None of the values below was calculated or measured; each is a machine-learned estimate of what the named method would yield. Some random noise has been added.

With the ML-predicted r2SCAN functional, the interfacial segregation energy (energy at the preferred interface site, taking the semiconductor interior as zero) for a single C atom replacing Ge in the interfacial region of a-TiZrO₄/Ge(100) (remark: an idealized interface; a learned potential made the glass) works out to -1.2 eV.
ML-predicted r2SCAN | As substituting for Si at the interface that Si(110) forms with VSi₂ (remark: an idealized interface) | solute segregation energy (energy with the dopant at its preferred interface site less that with it in the semiconductor) | about -1.38 eV
In ML-predicted r2SCAN, the dopant segregation energy (best interface site relative to the semiconductor interior, negative if the interface is preferred) associated with the Lu₅Si₃ (relaxed from COD 7222809)/Si(100) interface with C on the Si sublattice (remark: an idealized interface) is -1.2 eV.
For interstitial Li at the interface of a-Si₀.₇Ge₀.₃O₂ on Si(100) (remark: an idealized interface; a learned potential made the glass), the ML-predicted r2SCAN segregation energy is -3.14 eV.
With the ML-predicted r2SCAN functional, the solute segregation energy (energy with the dopant at its preferred interface site less that with it in the semiconductor) for vanadium at an interstitial site at the boundary between SiGe(100) and a film of Zn (remark: an idealized interface) works out to about -1.6 eV.
Density functional theory with ML-predicted r2SCAN puts the segregation energy (best interface site versus semiconductor bulk, negative values favour pile-up) for an interstitial Cu atom at an interface site in the Lu₃Si₅/Si(111) stack (remark: an idealized interface) at about -0.6 eV.
In the case of one Ti atom in an interstitial position at the buried interface of Nb₃Pt-covered Si(110) (remark: an idealized interface), the segregation energy (final minus initial energy as the dopant leaves the semiconductor interior for the best interface site) from ML-predicted r2SCAN is -1.96 eV.
In ML-predicted r2SCAN, the bulk-to-interface transfer energy (dopant energy at the best interface site minus that in the semiconductor) associated with the V₃Si/Si(110) interface with one Fe atom in an interstitial position (remark: an idealized interface) is -2.22 eV.
ML-predicted r2SCAN predicts the interface segregation energy (lowest-energy interface site minus semiconductor bulk site) for an interstitial F atom at the boundary between Si(100) and a film of a-Al₂Hf₂O₇ (remark: an idealized interface; a learned potential made the glass) to be -2.0 eV.
In this work, the energy of segregation (dopant at the optimal interface site minus dopant in the semiconductor) for Bi occupying one Si site at an interface site in the Bi/Si(100) stack (remark: an idealized interface) at the ML-predicted r2SCAN level is -1.7 eV.
For an interface between Hf₅Ge₃ and Ge(111) containing substitutional Sn on the Ge site (remark: an idealized interface), ML-predicted r2SCAN gives the interface segregation energy (lowest-energy interface site minus semiconductor bulk site) as about -0.1 eV.
